Estimated by a model fitted to DFT

Compound; Method; Work of separation [J/m²]
cubic Cs (100) with a cubic Ag (100) overlayer; estimated r2SCAN+rVV10; 0.78
cubic Ta (100) with a tetragonal TiAl3 (101) overlayer; estimated r2SCAN+rVV10; 3.97